Surrogate-model predictions

ML-predicted HSE06 run on wurtzite AlN, P substituting for N in the first coordination shell of Zr at a site normally held by Al (remark: shallow levels aren't counted) finished: energy of the +1/0 transition above the valence band top = 4.34 eV
estimated DFT-HSE06 run on cubic GaAs, In substituting for Ga adjacent to vanadium in an interstitial position (remark: shallow levels aren't counted) finished: transition level ε(+/2+) measured from the VBM = 0.41 eV